Values estimated by a neural network for real and hypothetical materials (not calculations):

an ML model of the study of adsorption in HSE06+D4 (starting from r²SCAN's structures) gives a (111) slab of PRh$_{3}$Zr (Pm$\bar{3}$m) an adsorption energy of H by HSE06+D4 of -0.86 eV.
ML-r²SCAN gives a (11$\bar{2}$3) slab of Ge$_{2}$Se$_{3}$ (R$\bar{3}$m) an adsorption energy of F by r2SCAN of 0.11 eV.